Pt in Fm-3m, dilute Sr solute
functional: ML-DFT-r2SCAN
E_sol relative to the pure solute element: -0.43 eV

La3Se4/CdSe (000-1) interface
functional: ML-DFT-r2SCAN
interfacial energy: -0.11 J m-2

SnMn3Ba4O12 in #166, temp. 300 K
functional: ML-r2SCAN+U
κL (isotopically pure): 5.1 W m-1 K-1

barium antimonate in #162, Te substitutional on Sb
functional: ML-r2SCAN with HSE06 band edges
remark: further charges may be stable
(1+/0) thermodynamic transition level above the valence band edge: 3.81 eV

melt-quenched amorphous Ga21As35Se24S20
functional: an ML model of a learned potential
density: 4.18 g/cc

ordered VIrGe0.5Si0.5 in #6
functional: ML-r2SCAN+rVV10
B0: 218 GPa

SrNd2ZnO5 in I4/mcm
functional: ML-r2SCAN+rVV10
B0: 137 GPa

melt-quenched amorphous Si0.71Y0.19Ti0.1O1.339N0.378
functional: ML-DFT-HSE06
remark: a learned potential made the glass
estimated band gap including tail states: 3.62 eV

a-Zr58La19B23
functional: ML-DFT-r2SCAN
remark: a learned potential made the glass
density: 6.19 g/cc

TaZrSb in #62
functional: ML-GW (G0W0 from HSE06)
estimated Eg: 0.07 eV

R-3m Bi2Te3(0001) on P4/nmm NdOCl(001)
functional: ML-r2SCAN+rVV10
remark: this method failed a lab check
work of separation per unit area: 0.25 J m-2

AlScP2O8 in #119
functional: ML-G0W0 with spin-orbit coupling
estimated Eg: 7.98 eV

melt-quenched amorphous Ge16P3Te81
functional: ML-r2SCAN+rVV10
remark: a learned potential made the glass
formation energy E_f: 0.10 eV/atom

Ag2BaGeSe4 in #23
functional: ML-DFT-HSE06
E_form: -0.86 eV/atom

Ti4MoN5 in I4/m
functional: ML-DFT-HSE06
estimated Eg: 0.00 eV

KHg2AlTe4 in I222, Hg vacancy
functional: ML-DD-RSH-CAM
remark: further charges may be stable
(0/1-) thermodynamic transition level above the valence band edge: 0.51 eV